Surrogate-model predictions

ScRh3 on α-Ga2O3 (0001) was studied in ML-r2SCAN with HSE06 band edges (remark: this method failed a lab check), where its electron barrier equals 0.26 eV.
triclinic SrMn(SiO3)2 (space group P-1) was studied in ML-HSE06, on the structure from r2SCAN+U, where its electronic permittivity equals 2.88.
monoclinic Cu2MgSiSeS3 (space group Cm) was studied in ML-r2SCAN and PBEsol+U, where its static dielectric constant equals 8.9.
Within ML-r2SCAN+rVV10 with HSE06 band edges, Zr2InN (0001) [P63/mmc] on a ZnP2 (001) [P43212] substrate (remark: this method failed a lab check) is found to have an electron barrier of 0.75 eV.
Within ML-DFT (r2SCAN), a neutral Zn-site vacancy in orthorhombic Zn2SnO4 (space group Pbam) (Zn-rich) is found to have a formation energy of 5.98 eV.
tetragonal Ag2GaBS4 (space group I-4) was studied in ML-DFT (r2SCAN), where its electronic permittivity equals 6.66.
Mg on O's site in Au2(Se2O5)(SeO3)2 (space group C2/c) was studied in ML-DD-RSH-CAM (remark: further charges may be stable), where its transition level above valence band (+1/0) equals 2.57 eV.
rhombohedral Sb2SnTe4 (space group R-3m) was studied in ML-r2SCAN and r2SCAN+rVV10, where its static dielectric constant equals 198.
SrZr0.5Hf0.5O3/K0.5Ag0.5NbO3 on Ba0.5Sr0.5TiO3(001) was studied in an ML model of a dielectric-dependent hybrid with spin–orbit coupling (remark: this method failed a lab check), where its hole barrier from the first layer into the second equals -0.83 eV.
Within ML-DFT (r2SCAN), melt-quenched amorphous 78SnO2-17.1Al2O3-4.9In2O3 (mol%) (remark: a learned potential made the glass) is found to have a static dielectric constant of 13.4.
Within ML-r2SCAN+U+rVV10, triclinic SrCaHf2Br12 (space group P-1) (T/K = 300) is found to have an isotopically pure lattice thermal conductivity of 0.39 W/(m K).
Within ML-DFT (r2SCAN), Pr4NSe3Cl3 (space group P63mc) is found to have an electronic permittivity of 5.71.
Within ML-hybrid DFT (HSE06), Ga-site Fe in rhombohedral HgGa4P4Se (space group R3m) (remark: further charges may be stable) is found to have a transition level above valence band (0/-1) of 0.43 eV.
Within ML-DFT (r2SCAN), the (113) face of tetragonal Rb2Ti2O5 (space group P4/nmm) is found to have an ionization energy of 4.80 eV.
tetragonal FrCsAuI7 (space group I4/mmm) was studied in ML-r2SCAN+rVV10, where its bulk modulus equals 13.3 GPa.
orthorhombic HfTi6Sn (space group Amm2) was studied in ML-DFT (r2SCAN), where its plasma frequency equals 1.78 eV.